Provenance: each value below was estimated by a machine-learned model emulating the named method, and none was calculated or measured. Some random noise has been added.

ML-predicted r2SCAN predicts the interfacial segregation energy (energy at the preferred interface site, taking the semiconductor interior as zero) for the Ru/Si(111) interface with substitutional Ga on the Si site (remark: an idealized interface) to be about -0.8 eV.
With exchange and correlation described by ML-predicted r2SCAN, the interfacial dopant segregation energy for the B_i defect at the interface of Si(110) with an overlayer of V3Pd (remark: an idealized interface) is -3.2 eV.
Within ML-predicted HSE06, the trap binding energy (last interstitial only, all species neutral, positive if trapped) for the complex formed when one N atom in an interstitial position joins a vacancy whose nearest neighbours include four Zn in Si (Fd-3m) comes to 1.6 eV.
For Mo at an interstitial site next to Mn on the Ga sublattice in wurtzite GaN, we find the ML-predicted HSE06 pair binding energy (energy of the isolated neutral defects minus that of the neutral pair) to be 2.43 eV.
Here the relaxed work of separation (cost per unit area of detaching the film, with the impurity on the more favourable face) for the W(110)/molybdenum disilicide-type MoSi2(101) interface with O at a coverage of 0.36 ML (remark: this method has passed no lab check, and failed one on pairs that react) is given by ML-predicted r2SCAN+rVV10 as 2.7 J/m².
As for the Ag_i defect placed at the TaPt2 (relaxed from COD 1523693)-on-Si(001) interface (remark: an idealized interface), the dopant segregation energy (best interface site relative to the semiconductor interior, negative if the interface is preferred) with ML-predicted r2SCAN comes out at -1.6 eV.
Property: best-site segregation energy (interface minus semiconductor interior); system: the B interstitial at the interface of Ge(001) with an overlayer of VNi2 (relaxed from COD 1523674) (remark: an idealized interface); ML-predicted r2SCAN value: about -3.37 eV.
In the ML-predicted r2SCAN description of Pt at an interstitial site at the interface of RhO2 on SiGe(001) (remark: an idealized interface), the dopant segregation energy is -2.0 eV.
